{"compound": "Zn2CdTe3", "space_group": "Cc", "system": "(101) surface, from the bulk band edges", "method": "ML-HSE06", "electron affinity (EA) [eV]": 3.64}
{"compound": "triclinic Mn4AlGa5Cu2Se14", "space_group": "P-1", "system": "(1-10) facet, from the bulk band edges", "method": "ML-r2SCAN+rVV10", "electron affinity (EA) [eV]": 4.33}
{"compound": "monoclinic copper tungstate", "space_group": "P2/c", "system": "(110) facet, from the bulk band edges", "method": "ML-HSE06", "electron affinity (EA) [eV]": 5.74}
{"compound": "KBiTeO6", "space_group": "P312", "system": "(2-1-12) surface, from the bulk band edges", "method": "ML-HSE06", "electron affinity (EA) [eV]": 5.44}
{"compound": "monoclinic CaLaSe2S6", "space_group": "P2_1/c", "system": "(001) facet, from the bulk band edges", "method": "ML-HSE06", "electron affinity (EA) [eV]": 4.17}
{"compound": "orthorhombic Ba2GaAlSe5", "space_group": "Cmc2_1", "system": "(100) facet, from the bulk band edges", "method": "ML-HSE06", "electron affinity (EA) [eV]": 3.16}
{"compound": "CaSiAs2", "space_group": "I-42d", "system": "(101) surface, from the bulk band edges", "method": "ML-r2SCAN", "electron affinity (EA) [eV]": 2.33}
{"compound": "hexagonal molybdenum dinitride", "space_group": "P-6m2", "system": "(21-30) facet, from the bulk band edges", "method": "ML-r2SCAN", "electron affinity (EA) [eV]": 3.66}
{"compound": "Ca2Ge", "space_group": "Pnma", "system": "(001) surface, from the bulk band edges", "method": "ML-r2SCAN", "electron affinity (EA) [eV]": 2.00}
{"compound": "rhombohedral YRhF6", "space_group": "R-3", "system": "(02-21) facet, from the bulk band edges", "method": "ML-HSE06", "electron affinity (EA) [eV]": 4.10}
{"compound": "hexagonal strontium monosilicide", "space_group": "P-62m", "system": "(11-21) facet, from the bulk band edges", "method": "ML-r2SCAN", "electron affinity (EA) [eV]": 2.42}
{"compound": "CsAu", "space_group": "Pm-3m", "system": "(211) surface, from the bulk band edges", "method": "ML-r2SCAN", "electron affinity (EA) [eV]": 2.33}
{"compound": "tetragonal RbBe4P3", "space_group": "P4/mmm", "system": "(001) facet, from the bulk band edges", "method": "ML-r2SCAN", "electron affinity (EA) [eV]": 0.32}
{"compound": "monoclinic SnGe5Si", "space_group": "Cc", "system": "(010) facet, from the bulk band edges", "method": "ML-HSE06", "electron affinity (EA) [eV]": 4.05}
{"compound": "SrNb2O6", "space_group": "Pnma", "system": "(012) surface, from the bulk band edges", "method": "ML-r2SCAN", "electron affinity (EA) [eV]": 3.15}
{"compound": "orthorhombic K3LiAs2O7", "space_group": "C222_1", "system": "(110) facet, from the bulk band edges", "method": "ML-r2SCAN", "electron affinity (EA) [eV]": 1.43}